Crystal	Symmetry	System	Theory	Remark	Result
Bi$_2$OS$_2$	P4/nmm, tetragonal	$\mathrm{Li_{i}}$	an ML model of the study of a defect (r2SCAN+rVV10, against HSE06's band edges)	further charges may be stable	defect formation energy for a midgap Fermi level, minimized over the allowed atomic chemical potentials 0.64 eV
K3LiBe4Sb4	P-3m1	interstitial H	an ML model of the study of a defect (r2SCAN, against HSE06's band edges)	further charges may be stable	defect formation energy for a midgap Fermi level, minimized over the allowed atomic chemical potentials 0.95 eV
In3GaTeS5	P31	Si on Ga's site	an ML model of the study of a defect (r2SCAN, against HSE06's band edges, with one trapped carrier's self-interaction removed)	further charges may be stable	defect formation energy for a midgap Fermi level, minimized over the allowed atomic chemical potentials 0.06 eV
CsCdAs$_3$O$_9$	Pnma, orthorhombic	$\mathrm{V_{O}}$, growth conditions giving the lowest defect formation energy	ML-r2SCAN with HSE06 band edges	further charges may be stable	formation energy (E$_F$ = E$_g$/2) 0.68 eV
barium fluorogermanate	R$\bar{3}$m, rhombohedral	$\mathrm{Se_{F}}$, growth conditions giving the lowest defect formation energy	ML-r2SCAN with HSE06 band edges	further charges may be stable	formation energy (E$_F$ = E$_g$/2) 2.67 eV
Sr$_5$SnSe$_6$	C2/m, monoclinic	$\mathrm{Se_{i}}$, growth conditions giving the lowest defect formation energy	ML-r2SCAN+rVV10 with HSE06 band edges	further charges may be stable	formation energy (E$_F$ = E$_g$/2) 1.53 eV
La$_4$Si$_2$O$_7$Se$_3$	I4$_1$/amd, tetragonal	$\mathrm{F_{O}}$, growth conditions giving the lowest defect formation energy	ML-r2SCAN with HSE06 band edges	further charges may be stable	formation energy (E$_F$ = E$_g$/2) 0.94 eV
BaLa$_2$O$_4$	Pnma, orthorhombic	$\mathrm{K_{Ba}}$, growth conditions giving the lowest defect formation energy	ML-r2SCAN with HSE06 band edges	further charges may be stable	formation energy (E$_F$ = E$_g$/2) -0.51 eV
Sr$_2$VN$_3$	C2/c, monoclinic	$\mathrm{Lu_{Sr}}$, growth conditions giving the lowest defect formation energy	ML-r2SCAN with HSE06 band edges	further charges may be stable	formation energy (E$_F$ = E$_g$/2) -0.13 eV
ZnBe$_3$Te$_4$	P$\bar{4}$m2, tetragonal	$\mathrm{H_{i}}$	an ML model of the study of a defect (r2SCAN, against HSE06's band edges)	further charges may be stable	defect formation energy for a midgap Fermi level, minimized over the allowed atomic chemical potentials 1.64 eV
YDS	P2$_1$/c, monoclinic	$\mathrm{Mg_{Y}}$, growth conditions giving the lowest defect formation energy	ML-r2SCAN with HSE06 band edges	further charges may be stable	formation energy (E$_F$ = E$_g$/2) 0.13 eV
yttrium(III) oxide	P$\bar{3}$m1, trigonal	$\mathrm{Sc_{Y}}$, growth conditions giving the lowest defect formation energy	ML-r2SCAN with HSE06 band edges	further charges may be stable	formation energy (E$_F$ = E$_g$/2) 0.60 eV
Sr$_2$CrN$_3$	P$\bar{1}$, triclinic	$\mathrm{O_{N}}$, growth conditions giving the lowest defect formation energy	ML-r2SCAN with HSE06 band edges	further charges may be stable	formation energy (E$_F$ = E$_g$/2) 0.56 eV
RbCoZrS$_3$	P2$_1$, monoclinic	$\mathrm{Fe_{Co}}$	an ML model of the study of a defect (r2SCAN, against HSE06's band edges)	further charges may be stable	defect formation energy for a midgap Fermi level, minimized over the allowed atomic chemical potentials 0.38 eV
BaSc$_2$Te$_4$	Pnma, orthorhombic	$\mathrm{F_{Te}}$, growth conditions giving the lowest defect formation energy	ML-r2SCAN+rVV10 with HSE06 band edges	further charges may be stable	formation energy (E$_F$ = E$_g$/2) 0.98 eV
DyCuW$_2$O$_8$	P$\bar{1}$, triclinic	$\mathrm{Nb_{W}}$	an ML model of the study of a defect (r2SCAN, against HSE06's band edges, with one trapped carrier's self-interaction removed)	further charges may be stable	defect formation energy for a midgap Fermi level, minimized over the allowed atomic chemical potentials 0.07 eV
scandium mononitride	Fm$\bar{3}$m, cubic	$\mathrm{In_{Sc}}$, growth conditions giving the lowest defect formation energy	ML-r2SCAN with HSE06 band edges	further charges may be stable	formation energy (E$_F$ = E$_g$/2) 1.78 eV
AgZnInTe$_3$	Cm, monoclinic	$\mathrm{Li_{Zn}}$, growth conditions giving the lowest defect formation energy	ML-r2SCAN+rVV10 with HSE06 band edges	further charges may be stable	formation energy (E$_F$ = E$_g$/2) -0.01 eV
yttrium trifluoride	Pnma, orthorhombic	$\mathrm{H_{i}}$	an ML model of the study of a defect (r2SCAN, against HSE06's band edges)	further charges may be stable	defect formation energy for a midgap Fermi level, minimized over the allowed atomic chemical potentials 1.82 eV
Mg26ZnS27	F-43m	S vacancy, in the growth that favours it most	ML-r2SCAN+rVV10 with HSE06 band edges	further charges may be stable	formation energy (E$_F$ = E$_g$/2) 2.26 eV
Mg5Se4S	Immm	Li on Mg's site, in the growth that favours it most	ML-r2SCAN with HSE06 band edges	further charges may be stable	formation energy (E$_F$ = E$_g$/2) -0.40 eV
lanthanum gallium oxide	Cmcm, orthorhombic	$\mathrm{Ga_{i}}$, growth conditions giving the lowest defect formation energy	ML-r2SCAN with HSE06 band edges	further charges may be stable	formation energy (E$_F$ = E$_g$/2) 0.89 eV
AgMgHgInTe$_4$	I$\bar{4}$, tetragonal	$\mathrm{Tb_{i}}$	an ML model of the study of a defect (r2SCAN, against HSE06's band edges)	further charges may be stable	defect formation energy for a midgap Fermi level, minimized over the allowed atomic chemical potentials 2.25 eV
Cu$_2$GaAlSe$_2$S$_2$	C2, monoclinic	$\mathrm{W_{Al}}$, growth conditions giving the lowest defect formation energy	ML-r2SCAN with HSE06 band edges	further charges may be stable	formation energy (E$_F$ = E$_g$/2) 2.12 eV